Estimates for ideal, clean interfaces

Crystal; Theory; Remark; Work of separation [J/m²]
Pm-3m VIr3(110) on I4/mmm Sr3Ti2O7(001); ML-r2SCAN+rVV10; this method failed a lab check: work of separation; 1.43
LiCoO2 (10-14)/GaAs (110); ML-r2SCAN+rVV10; -; 0.99
BiAlO3 (11-20)/SrO (100); ML-r2SCAN+rVV10; -; 1.23
NbC (100)/fcc Co (110); ML-r2SCAN+rVV10; -; 3.04
monoclinic HfZrO4 (001) [ferroelectric hafnia (100)]/SrN6 (011); ML-r2SCAN+rVV10; -; 0.72
Pd7Se2 (001)/Pt2Ge (10-10); ML-r2SCAN+rVV10; -; 2.62
P63/mmc NbSe2(0001) on P4/mbm Nb3Si2(100); ML-r2SCAN+rVV10; -; 2.11
Mo5Ge3 (110)/NbO (110); ML-r2SCAN+rVV10; -; 2.34
Ti2O (01-11)/Ag2SO4 (111); ML-r2SCAN+rVV10; this method failed a lab check: work of separation; 2.18
Ag3PO4 (100)/Ba2BiSbO6 (01-12); ML-r2SCAN+rVV10; -; 1.29
ScAuSn (110)/LiBr (110); ML-r2SCAN+rVV10; -; 0.65
TlBiS2 (01-12)/FeP2 (101); ML-r2SCAN+rVV10; -; 1.18
interface between Li (110) and ZrSi (210) (FeB type); ML-r2SCAN+rVV10; this method has passed no lab check, and failed one on pairs that react; 1.67
PdCu3 (100)/NbGa3 (001); ML-r2SCAN+rVV10; -; 4.08
Ga (111)/Ni3Sn4 (20-1); ML-r2SCAN+rVV10; -; 2.07
Ti3AlC (100)/Na (100); ML-r2SCAN+rVV10; -; 0.95
P-3m1 Ta2C(0001) on P-3m1 Mg3Sb2(0001); ML-r2SCAN+rVV10; this method failed a lab check: work of separation; 2.22
PdTe2 (0001)/ScTe (10-10); ML-r2SCAN+rVV10; -; 0.52
P63mc ZnO(10-10) on 4H SiC(11-20); ML-r2SCAN+rVV10; -; 2.56
P6/mmm YSi2(10-11) on Pm-3m NbO(100); ML-r2SCAN+rVV10; -; 2.56
Fm-3m PaAs(100) on Fm-3m NaCl(110); ML-r2SCAN+rVV10; this method failed a lab check: work of separation; 0.56
P6/mmm YB2(10-11) on I4/mmm HfH2(101); ML-r2SCAN+rVV10; -; 2.27
Li (110)/Y4C5 (110); ML-r2SCAN+rVV10; -; 1.44
RuSb2 (110)/SrSe (100); ML-r2SCAN+rVV10; -; 0.38